A fitted model's guesses for possibly hypothetical materials (not simulated directly):

Pt3W in contact with a-SiO2; ML-r²SCAN (remark: a learned potential made the glass); unrelaxed work of separation: 0.48 J/m²